Compound & Space group & System & Method & Remark & Result \\
\hline
orthorhombic AlSr$_{3}$Sb$_{3}$ & Cmce, No. 64 & substitutional Co impurity at the Al site ($\mathrm{Co_{Al}}$), growth conditions most conducive to defect formation & ML-r2SCAN+rVV10 with HSE06 band edges & further charges may be stable & E$_{form}$ (E$_{F}$ at midgap) 1.06 eV \\
R-3c GaF3(0001) on Pnma GeSe(100) & - & - & ML-r2SCAN+rVV10 & this method failed a lab check & work of separation W$_{sep}$ 0.46 J/m^2 \\
trigonal Bi$_{2}$BaO$_{6}$ & P-31m, No. 162 & - & ML-r2SCANh & without LO-TO splitting & highest optical phonon frequency at Γ 582 cm⁻¹ \\
tetragonal Sc$_{3}$Fe$_{2}$ & I4/mmm, No. 139 & - & ML-r2SCAN, quasi-harmonic to first order & - & mean linear thermal expansion coefficient at 300 K from r2SCAN 11.5 10⁻⁶/K \\
tetragonal AgCsO & I4/mmm, No. 139 & H interstitial defect ($\mathrm{H_{i}}$) & ML-DD-RSH-CAM & further charges may be stable & transition level ε(0/+1) measured from the VBM 3.14 eV \\
HfZnGa & P63/mmc & - & ML-r2SCAN & - & plasma frequency 4.21 eV \\
CdAl4P4S & R3m & P vacancy & ML-DD-RSH-CAM & further charges may be stable & transition level ε(0/+1) measured from the VBM 1.96 eV \\
Cr(110)/single-layer phosphorene junction & - & - & ML-r2SCAN+rVV10 & - & W$_{ad}$ (unrelaxed) 5.05 J/m^2 \\
Li3IrPd4Si4In4 & C2/m & - & ML-rev-vdW-DF2 & - & formation energy -0.48 eV per atom \\
triclinic CrScSbO$_{6}$ & P-1, No. 2 & - & ML-r2SCAN+U & without LO-TO splitting & highest optical phonon frequency at Γ 757 cm⁻¹ \\
triclinic Li$_{3}$F$_{8}$·12H$_{2}$O & P-1, No. 2 & - & ML-r2SCAN+U+rVV10 & - & predicted VBM–CBM gap 3.83 eV \\
trigonal ScSiTe$_{3}$ & P-31m, No. 162 & substitutional Sb impurity at the Te site ($\mathrm{Sb_{Te}}$) & ML-HSE06 & further charges may be stable & transition level ε(-1/0) measured from the VBM 0.55 eV \\
GaAs0.0625Sb0.9375/In0.1875Ga0.8125Sb on AlAs(001) & - & - & ML-HSE06+SOC & this method failed a lab check & VBM of GaAs$_{0.0625}$Sb$_{0.9375}$ relative to In$_{0.1875}$Ga$_{0.8125}$Sb -0.12 eV \\
orthorhombic Cs$_{2}$Sb$_{7}$Nb$_{3}$Te$_{12}$ & Imm2, No. 44 & - & ML-r2SCAN & - & modulus of rigidity 13.1 GPa \\
Pd(001) bonded to Mo-ended A15-structured Mo$_{3}$Si(001) & - & - & ML-r2SCAN+rVV10 & this method failed a lab check & work of separation W$_{sep}$ 4.51 J/m^2 \\
rhombohedral PaTlKCl$_{6}$ & R-3m, No. 166 & - & ML-HSE06 & - & predicted VBM–CBM gap 3.38 eV \\
largely disordered TiRh on amorphous Al2O3 with 4.5 O/nm² between them & - & - & ML-r2SCAN & a learned potential made the glass & W$_{sep}$ (unrelaxed) 3.17 J/m^2 \\
ZnSe/AlAs heterojunction, coherently strained to (001)-oriented InP & - & - & ML-HSE06+SOC & this method failed a lab check & VBM of ZnSe relative to AlAs -0.41 eV \\
a-Se$_{0.78}$Pb$_{0.22}$ & - & - & ML-r2SCAN+rVV10 & a learned potential made the glass & material density 5.51 g/cm^3 \\
Ti2RuCu & P4/mmm & - & ML-r2SCAN & - & plasma frequency 4.20 eV \\
hexagonal SiI$_{2}$ (silicon diiodide) & P6$_{3}$/mmc, No. 194 & - & ML-r2SCAN+D4 & - & formation energy -0.04 eV per atom \\
Ca3WGaAs5 & Pm & - & ML-r2SCAN & - & predicted VBM–CBM gap 0.00 eV \\
monolayer PtTe2 on AuAl2(111) & - & - & ML-r2SCAN+rVV10 with HSE06 band edges & this method failed a lab check & Schottky barrier to the conduction band 0.79 eV \\
tetragonal LaAsO$_{4}$ (lanthanum orthoarsenate) & I4$_{1}$/a, No. 88 & La-on-As antisite ($\mathrm{La_{As}}$), growth conditions most conducive to defect formation & ML-r2SCAN with HSE06 band edges & further charges may be stable & E$_{form}$ (E$_{F}$ at midgap) 3.00 eV \\